Properties predicted by machine learning for materials that may not exist (not calculations).

Task: estimate the ML-DFT-r2SCAN result for hexagonal Gd2W3O12 (No. 173).
Answer: hole mass 15.3 m_0

Q: What does ML-r²SCAN+U give for CsMnNO3F3 (C2221)?
A: The hole mass is 17.8 m_0.

Q: What does ML-DFT-r2SCAN give for tetragonal ReLa2O5 (No. 85)?
A: The hole mass is 4.6 m_0.

Task: estimate the ML-DFT-r2SCAN result for orthorhombic ZnDy2S4 (No. 62).
Answer: hole mass 0.90 m_0

Q: What does ML-r²SCAN+U give for monoclinic VRa2F8 (No. 12)?
A: The hole mass is 24.2 m_0.

Task: estimate the ML-r²SCAN+U result for triclinic MnZn2SbO6 (No. 1).
Answer: hole mass 3.9 m_0

Q: What does ML-r²SCAN+rVV10 give for orthorhombic InSr2SbTe5 (No. 36)?
A: The hole mass is 0.53 m_0.

Q: What does ML-DFT-r2SCAN give for monoclinic CrScO4F (No. 12)?
A: The hole mass is 5.2 m_0.

Task: estimate the ML-DFT-r2SCAN result for Bi3AsO7 (P-1).
Answer: hole mass 2.83 m_0

Task: estimate the ML-DFT-r2SCAN result for Y5Hg2S2O11F3 (C2/m).
Answer: hole mass 2.04 m_0

Task: estimate the ML-DFT-r2SCAN result for orthorhombic MgSiAsP (No. 24).
Answer: hole mass 0.49 m_0

Task: estimate the ML-r²SCAN+U result for YCoO3 (I-42d).
Answer: hole mass 3.5 m_0

Q: What does ML-r²SCAN+rVV10, without spin-orbit coupling, averaged at 300 K, over all directions give for monoclinic Ni5Cd3Ge2I20 (No. 12)?
A: The ⟨mh*⟩ is 1.56 m_0.

Q: What does ML-r²SCAN+rVV10 give for monoclinic MgCuYTe3 (No. 11)?
A: The hole mass is 0.54 m_0.

Q: What does ML-r²SCAN+U give for triclinic Mo2Sn2MnMg4HfO14 (No. 1)?
A: The hole mass is 10.8 m_0.

Q: What does ML-r²SCAN, averaged at 300 K, over all directions give for tetragonal In2SrH4O2 (No. 139)?
A: The ⟨mh*⟩ is 0.65 m_0.

Task: estimate the ML-DFT-r2SCAN result for trigonal LaSrKH6 (No. 143).
Answer: hole mass 2.34 m_0

Task: estimate the ML-r²SCAN+rVV10 result for Rb10GdTe7Se3N (P3).
Answer: hole mass 3.7 m_0

Task: estimate the ML-DFT-r2SCAN result for triclinic KCs2C12N9 (No. 1).
Answer: hole mass 26.6 m_0

Q: What does ML-r²SCAN+rVV10 give for monoclinic Li3Nd2B3O9 (No. 14)?
A: The hole mass is 4.5 m_0.

Task: estimate the ML-DFT-r2SCAN result for monoclinic RbAsS2O8 (No. 8).
Answer: hole mass 5.0 m_0

Q: What does ML-DFT-r2SCAN give for ZrNiSi (F-43m)?
A: The hole mass is 0.99 m_0.

Task: estimate the ML-r²SCAN+U result for monoclinic VAsO2I (No. 11).
Answer: hole mass 4.0 m_0

Task: estimate the ML-r²SCAN+rVV10 result for triclinic C14H10N4 (No. 2).
Answer: hole mass 5.2 m_0

Q: What does ML-HSE06 with spin-orbit coupling where it matters, averaged at 300 K, over all directions give for orthorhombic B8SbAsP6 (No. 31)?
A: The average effective mass of holes with the HSE06 hybrid functional is 0.35 m_0.

Task: estimate the ML-DFT-r2SCAN result for CaTm2S4 (Pnma).
Answer: hole mass 0.85 m_0

Q: What does ML-r²SCAN+U give for monoclinic NiLa2O3F2 (No. 15)?
A: The hole mass is 2.28 m_0.

Q: What does ML-r²SCAN+rVV10 give for tetragonal AlInHgTe4 (No. 82)?
A: The hole mass is 0.56 m_0.

Q: What does ML-r²SCAN+U give for rhombohedral Cd6InCrB6O18 (No. 148)?
A: The hole mass is 7.9 m_0.

Task: estimate the ML-DFT-r2SCAN result for monoclinic Co3Tl2B3S10 (No. 11).
Answer: hole mass 2.79 m_0

Task: estimate the ML-DFT-r2SCAN result for tetragonal Ti5CaBa4O15 (No. 121).
Answer: hole mass 2.00 m_0

Q: What does ML-DFT-r2SCAN give for monoclinic InTlH2F3 (No. 15)?
A: The hole mass is 2.47 m_0.